* Sb-doped Ni at 700 K: ML-r²SCAN free energy of solute segregation to grain boundaries -0.7 eV
* O in Ru at 500 K: ML-r²SCAN free energy of solute segregation to grain boundaries -1.5 eV
* B-doped Ti at 400 K: ML-r²SCAN free energy of solute segregation to grain boundaries -0.5 eV
* Bi-doped Ni at 750 K: ML-r²SCAN free energy of solute segregation to grain boundaries -1.1 eV
* Li-doped Pt at 450 K: ML-r²SCAN free energy of solute segregation to grain boundaries 0.0 eV
* Mg-doped Pt at 400 K: ML-r²SCAN free energy of solute segregation to grain boundaries 0.0 eV
* Ti-doped Ru at 800 K: ML-r²SCAN free energy of solute segregation to grain boundaries -0.3 eV
* Se-doped Cu at 500 K: ML-r²SCAN free energy of solute segregation to grain boundaries -0.8 eV
* B in Mo at 400 K: ML-r²SCAN free energy of solute segregation to grain boundaries -3.0 eV
* O-doped Ni at 550 K: ML-r²SCAN free energy of solute segregation to grain boundaries -1.3 eV
* S-doped W at 800 K: ML-r²SCAN free energy of solute segregation to grain boundaries -2.9 eV
* Hg-doped Ag at 550 K: ML-r²SCAN free energy of solute segregation to grain boundaries -0.1 eV
* Mo-doped Ti at 850 K: ML-r²SCAN free energy of solute segregation to grain boundaries -0.4 eV
* Mn in Co at 600 K: ML-r²SCAN free energy of solute segregation to grain boundaries -0.3 eV
* S in Pt at 700 K: ML-r²SCAN free energy of solute segregation to grain boundaries -1.2 eV
* Y-doped Ni at 600 K: ML-r²SCAN free energy of solute segregation to grain boundaries -1.7 eV